Estimated by a model fitted to DFT

baddeleyite (ZrO2), nearest-neighbor pair of an extra, interstitial N atom and Ca replacing a Zr atom by estimated HSE06 -> binding energy (positive if they attract) (Ca_Zr(-2) + N_i(+1) → Ca_Zr–N_i(-1)) 1.03 eV
diamond cubic Si [Fd-3m], 1NN complex of an interstitial Mn atom with one Ni atom in an interstitial position by ML-estimated HSE06 -> pair binding energy at total charge 0 0.34 eV
polar orthorhombic HfO2 [Pca21], complex of In in place of one Hf atom and an extra, interstitial Ni atom by surrogate HSE06 -> fixed-charge binding energy for In_Hf(-1) + Ni_i(+3) → In_Hf–Ni_i(+2) 0.94 eV
SiC [F-43m], N migration by the vacancy mechanism, 3C, on C's site, paired with a vacancy of C, charge 0 by ML-r2SCAN -> migration enthalpy 3.85 eV